Q: What does ML-DFT (r2SCAN) give for CdSi2O5 (Pnma)?
A: The predicted band gap is 4.02 eV.

Q: What does ML-DFT (r2SCAN) give for Si6Mo3C2N9O (I4/mmm)?
A: The shear modulus is 95 GPa.

Task: estimate the ML-r²SCAN on a learned potential's paths result for Si migration by the vacancy mechanism in Si (I4/mmm) (path: the easiest).
Answer: migration barrier 0.24 eV

Q: What does ML-G0W0 with spin-orbit coupling give for Sr4Sb2S (Pbam)?
A: The predicted band gap is 1.46 eV.